Properties predicted by machine learning for possibly hypothetical materials (not first-principles results)

Q: What does ML-r²SCAN give for SrMg6Zn6 [Immm]?
A: The ε2 at 1.25 eV excluding the intraband (Drude) term is 50.8.

Q: What does ML-r²SCAN give for BaSr₂Cu₁₂Ge₁₆Pd₈ [P31m, no. 157]?
A: The ε2 at 1.25 eV excluding the intraband (Drude) term is 28.8.

Q: What does ML-r²SCAN give for GeCo₆Al [Pm3̄, no. 200]?
A: The ε2 at 1.25 eV excluding the intraband (Drude) term is 32.0.

Q: What does ML-r²SCAN give for YCoRh₄Ga₂ [P4/mmm, no. 123]?
A: The ε2 at 1.25 eV excluding the intraband (Drude) term is 30.7.